- silicon lanthanum titanium oxide glass (Si$_{0.41}$La$_{0.42}$Ti$_{0.17}$O$_{1.79}$): an ML model of a learned potential mass density ρ$_m$ 4.47 g cm⁻³
- Sb-Te-Ga-Si glass (31 at.% Te, 12 at.% Ga and 12 at.% Si, balance Sb): an ML model of a learned potential mass density ρ$_m$ 5.49 g cm⁻³
- Te-Se-Ag-Ga glass (21 at.% Se, 14 at.% Ag and 14 at.% Ga, balance Te): an ML model of a learned potential mass density ρ$_m$ 5.40 g cm⁻³
- silicon aluminum tantalum oxide glass (Si$_{0.59}$Al$_{0.33}$Ta$_{0.08}$O$_{1.875}$): an ML model of a learned potential mass density ρ$_m$ 2.76 g cm⁻³